KTaS2 (space group P6_3/mmc) by ML-r2SCAN meta-GGA -> electron effective mass m* 0.60 m0
LuTaO4 (space group C2/c), V on Ta's site by ML-r2SCAN with HSE06 band edges (remark: further charges may be stable) -> charge-state transition level (0/−) referenced to the VBM 3.21 eV
amorphous Ga0.48In0.25Sn0.14Zn0.13O1.5 by ML-r2SCAN meta-GGA (remark: a learned potential made the glass) -> ε(0) 13.5
WS2(0001)/Pb2ZrTiO6(100) [perovskite (110)] heterostructure by ML-r2SCAN+rVV10 with HSE06 band edges -> valence band discontinuity ΔEv (positive if higher in the film) 0.98 eV
amorphous Bi75Sr25 oxide by ML-r2SCAN+rVV10 (remark: a learned potential made the glass) -> modulus of elasticity in tension 37.9 GPa
Y3CrHgO7 (space group C2) by ML-r2SCAN+U (remark: without LO-TO splitting) -> highest optical phonon frequency at Γ 651 1/cm
amorphous Si0.69Ge0.26Al0.05O1.98 by ML-r2SCAN+rVV10 (remark: a learned potential made the glass) -> mass density 2.62 g/cm³
In5As3Se3 (space group Cm) by ML-r2SCAN meta-GGA -> electron effective mass m* 0.081 m0
Pb(110)/BaSnO3(110) contact, lattice match 2 by ML-r2SCAN+rVV10 with HSE06 band edges (remark: this method failed a lab check) -> barrier height ΦBn -0.41 eV
Mg3Zn3Se2S4 (space group Pmc2_1), (1 0 0) surface by ML-r2SCAN meta-GGA -> specific surface energy 0.51 J/m^2
RhAu (space group R-3m), (0001) surface by ML-RPBE -> ΔE_C (RPBE) 4.12 eV
crystalline AlMo on amorphous HfSiO4 by ML-r2SCAN meta-GGA (remark: a learned potential made the glass) -> W_sep (unrelaxed) 1.48 J/m^2
MoRh3/AlSb(001) interface by ML-r2SCAN meta-GGA -> specific interface energy γi -0.08 J/m^2
Zn7V3O12(WO4)(OH)3 (space group P6_3mc) by ML-r2SCAN meta-GGA -> electron effective mass m* 10.4 m0
kieserite-type NiSeO4·H2O by ML-HSE06 hybrid DFT -> electronic dielectric constant 2.94
Mg2Ni (space group C2/m), (2 0 -1) surface by ML-r2SCAN meta-GGA -> workfunction 3.54 eV
Ac2PbAt2 (space group R-3m), Pb_At–At_Pb double antisite, charge: 0 by ML-r2SCAN+rVV10 -> defect formation energy E_form of a closely spaced antisite pair 1.18 eV
Pb2MnGaO4 (space group P21/c) by ML-r2SCAN+U -> heat of formation -1.58 eV atom⁻¹
amorphous ZrO2/W3Fe interface by ML-r2SCAN meta-GGA (remark: a learned potential made the glass) -> W_sep (unrelaxed) 3.20 J/m^2
BaTmZnPO6 (space group C2), neutral oxygen monovacancy, O-rich limit by ML-DFT (PBEsol) -> defect formation enthalpy ΔHf 4.41 eV
amorphous SiO2/HfO2 stack with an oxide layer whose cations are 75% cerium and 25% uranium by ML-r2SCAN meta-GGA (remark: a learned potential made the glass; this method failed a lab check; the HfO2 is largely crystalline) -> change in threshold voltage -0.432 V
Y4Bi4Sb3Te2S3 (space group P4/mmm), neutral Te vacancy, Te-rich by ML-r2SCAN+rVV10 -> defect formation enthalpy ΔHf 1.95 eV
Co3Ag on amorphous ZrO2 by ML-r2SCAN meta-GGA (remark: a learned potential made the glass) -> W_sep (unrelaxed) 0.81 J/m^2
NiNb3F18 (space group P-1), (0 2 -1) surface, from the bulk band edges by ML-r2SCAN+rVV10 -> IP 10.02 eV
Ra4SrIr3O12 (space group C2/m) by ML-r2SCAN meta-GGA -> predicted energy band gap 0.08 eV
MgTe(10-10)/MgO(100) heterostructure by ML-r2SCAN+rVV10 with HSE06 band edges -> valence band discontinuity ΔEv (positive if higher in the film) 1.95 eV
Pt2B (space group P4/mmm) by ML-r2SCAN meta-GGA -> average linear thermal expansivity at T = 300 K 8.5 ×10⁻⁶ K⁻¹
Y6AuTe2 (space group P-62m), (20-21) surface by ML-r2SCAN meta-GGA -> workfunction 3.13 eV
Sc6Co2Si (space group Immm), Sc and Co on each other's sites, charge: 0 by ML-r2SCAN meta-GGA -> defect formation energy E_form of a closely spaced antisite pair 2.38 eV
Pm-3m TaIr3(100) on P63mc AlN(0001)A, fit 2 by ML-r2SCAN+rVV10 with HSE06 band edges (remark: this method failed a lab check) -> barrier height ΦBn 3.09 eV
amorphous Se54Ti36Sr10 oxynitride with 16% N by ML-r2SCAN meta-GGA (remark: a learned potential made the glass) -> energy of formation -1.98 eV atom⁻¹
Na3Os2Sb5 (space group Pc) by ML-r2SCAN meta-GGA (remark: without LO-TO splitting) -> highest optical phonon frequency at Γ 232 1/cm